Surrogate-model predictions

Task: estimate the ML-estimated r²SCAN+rVV10 result for I4/mcm dihafnium silicide (101) covered by P4/mbm Nb3B2(100).
Answer: work of separation 4.2 J m⁻²

Q: What does ML-estimated r²SCAN+rVV10 give for Im-3 iridium triphosphide (100) covered by P4/nmm SrTiN2(001)?
A: The work of separation is 1.5 J m⁻².

Q: What does ML-estimated r²SCAN+rVV10 give for Fm-3m germanium telluride (110) covered by C2/m CuAl(001) (remark: this method failed a lab check: work of separation)?
A: The work of separation is 1.4 J m⁻².

Task: estimate the ML-estimated r²SCAN+rVV10 result for P63/mmc ZrNi3(0001) on R-3c Ni3C(01-12).
Answer: work of separation 4.4 J m⁻²

Q: What does ML-estimated r²SCAN+rVV10 give for P63/mmc Ti(10-10) on P42/mnm NiF2(100) (remark: this method failed a lab check: work of separation)?
A: The work of separation is 1.9 J m⁻².

Q: What does ML-estimated r²SCAN+rVV10 give for P4/mmm NbIr(110) on Fm-3m BaO(100) (remark: this method failed a lab check: work of separation)?
A: The work of separation is 2.5 J m⁻².

Task: estimate the ML-estimated r²SCAN+rVV10 result for TiAl(101) on ZnO(11−20) (wurtzite structure) (remark: this method failed a lab check: a work of adhesion's change between two substrates).
Answer: work of separation 2.6 J m⁻²

Task: estimate the ML-estimated r²SCAN+rVV10 result for Fm-3m HfN(100) on Cmcm NiB(111).
Answer: work of separation 2.8 J m⁻²

Task: estimate the ML-estimated r²SCAN+rVV10 result for P42/mnm cobalt(II) fluoride (100) covered by Pm-3m Na3OCl(100).
Answer: work of separation 1.4 J m⁻²

Task: estimate the ML-estimated r²SCAN+rVV10 result for I4/mmm titanium trialuminide (001) covered by Fdd2 Y3Ge5(001).
Answer: work of separation 2.6 J m⁻²

Q: What does ML-estimated r²SCAN+rVV10 give for Ibam silicon diselenide (010) covered by F-43m NbRuSb(100)?
A: The work of separation is 1.6 J m⁻².

Task: estimate the ML-estimated r²SCAN+rVV10 result for P63/mmc osmium(0001) covered by Pm-3m Ti3InN(111).
Answer: work of separation 5.1 J m⁻²